Estimates, from a fitted model

Table. ML-estimated melting temperature T_m [kelvins].
Ba3BAsS7 | 1282
Ca2WO5 | 1910
Sr2Mg(InO3)2 | 1853
ClO2 | 222
I2O7 | 465